Properties predicted by machine learning for real and hypothetical materials

Compound & Space group & Case & Functional & Remark & Result \\
\hline
BeCu$_2$Se$_3$SiTe & P$\bar{1}$, #2 & - & ML-DFT-r2SCAN & - & sub-bandgap reflectance 0.24 \\
Al$_2$Ca$_5$Lu$_2$O$_{11}$ & P$\bar{4}$, #81 & - & ML-DFT-r2SCAN & - & electron-polaron mass m$_{pol}$ 0.8 mₑ \\
Mg$_3$PtV$_3$ & C2/m, #12 & - & ML-DFT-r2SCAN & - & cohesive energy of the solid 3.7 eV per atom \\
Ag$_2$Al$_6$SrV$_6$Zn$_5$ & Pmm2, #25 & - & ML-DFT-r2SCAN & - & interband contribution to ε$_2$ at 0.75 eV 40 \\
Ca$_3$LiNbO$_6$ & R$\bar{3}$c, #167 & - & ML-r2SCAN+SOC & - & spin-splitting parameter α of the valence band 0.000 eV Å \\
Ga$_2$OPd$_6$ & Fm$\bar{3}$m, #225 & - & ML-DFT-r2SCAN & probably metallic, and in good metals electrons carry most of the heat & κ$_L$,min 0.81 W/m·K \\
Ca2V2Re2AgRh2 & Pnma & - & ML-DFT-r2SCAN & - & unscreened free-carrier plasma energy ħω_p 2.6 eV \\
Sm3ScO6 & Cmc2_1, #36 & - & ML-r2SCAN+U & - & Θ$_D$ 401 K \\
Au$_2$GeS$_4$Sr & I222, #23 & - & ML-r2SCAN+rVV10 and r2SCAN & - & maximum clamped-film piezoelectric constant e$_{31}$,f 0.9 C m⁻² \\
Ge$_2$Li$_4$O$_2$S$_3$Te & Imm2, #44 & - & ML-r2SCAN+rVV10 and r2SCAN & - & maximum piezoelectric energy-harvesting figure of merit (FOM) 1.7 GPa \\
AlAuIrMg & F$\bar{4}$3m, #216 & - & ML-DFT-r2SCAN & - & C$_{44}$ 88 GPa \\
HgGa2Se2S2 & Cccm & - & ML-r2SCAN+rVV10 and r2SCAN & - & electron-polaron mass m$_{pol}$ 0.20 mₑ \\
RhSc & Pm$\bar{3}$m, #221 & - & ML-revTPSS & - & DOS(E$_F$) 0.28 per eV per atom \\
GeRh$_2$Sr$_2$ & Fdd2, #43 & - & ML-DFT-r2SCAN & - & interband contribution to ε$_2$ at 0.75 eV 33 \\
Hf$_4$ORh$_4$Ti & Pmm2, #25 & - & ML-DFT-r2SCAN & - & D$_{calc}$ 12 g/cc \\
Co3B2Sb3P2O15 & I222 & - & ML-r2SCAN+U & - & κ$_L$,min 1.2 W/m·K \\
FeLa$_3$Mn$_2$ & C2/m, #12 & - & ML-DFT-r2SCAN & - & v$_F$,rms 1.9 ×10⁵ m/s \\
FrH$_{10}$Hg$_2$Li$_2$Na$_3$ & C2/m, #12 & - & ML-r2SCAN shifted to the HSE06 gap & - & long-wavelength limit of the optical refractive index n$_∞$ 1.9 \\
C$_2$Hf$_4$Se & R$\bar{3}$m, #166 & - & ML-DFT-r2SCAN & - & lowest bare plasma energy over all polarisations 1.4 eV \\
HgP$_2$ & R3m, #160 & - & ML-DD-r2SCANH with spin-orbit coupling & - & E$_g$^dir − E$_g$ (DD-r2SCANH) 0.28 eV \\
Zr2RuPtAs2 & I-42d & - & ML-r2SCAN+SOC & - & r2SCAN band gap with spin-orbit coupling 1.1 eV \\
BeGeSi2As2 & Cmc21 & interstitial H & ML-r2SCAN, against HSE06's band edges & - & depth of the deepest CTL from the closest band edge 0.43 eV \\
Ca$_2$FeO$_{11}$V$_3$ & P$\bar{1}$, #2 & - & ML-r2SCAN+U & - & Young's modulus (Y) 105 GPa \\
Na$_3$O$_4$RbSn & I4$_1$/a, #88 & - & ML-DFT-r2SCAN & - & vibrational free energy at 200 K 31 meV atom⁻¹ \\
Ag2SbSe & R3m & - & ML-r2SCAN+rVV10 & - & interband contribution to ε$_2$ at 1.5 eV 15 \\
C$_2$LaMn & Amm2, #38 & - & ML-DFT-r2SCAN & - & Θ$_D$ 487 K \\
Mn$_7$SiSn$_7$Sr$_7$ & P2$_1$/m, #11 & - & ML-DFT-r2SCAN & - & C$_{44}$ 32 GPa \\
MoP$_2$S$_{22}$ThW$_7$ & P$\bar{6}$m2, #187 & Ta replacing Mo (Ta$_\text{Mo}$), growth conditions most conducive to defect formation & ML-r2SCAN+rVV10 with HSE06 band edges & further charges may be stable & formation energy E$_f$ of the defect with charge 0 for a Fermi level at the top of the valence band 0.3 eV \\
Al$_4$Ca$_2$MgPt$_3$ & P$\bar{4}$m2, #115 & - & ML-DFT-r2SCAN & - & C$_{66}$ 28 GPa \\
NaLi3GeO4 & I41/a & - & ML-DFT-r2SCAN & - & m$_n$* parallel to the (001) plane 0.5 mₑ \\
Ba$_4$CaO$_{15}$Zr$_5$ & P4/mmm, #123 & - & ML-r2SCAN shifted to the HSE06 gap & - & long-wavelength limit of the optical refractive index n$_∞$ 2.0 \\
amorphous Sb16Ge10In57Se17 & - & - & ML-r2SCAN+rVV10 & a learned potential made the glass & average CN 4 \\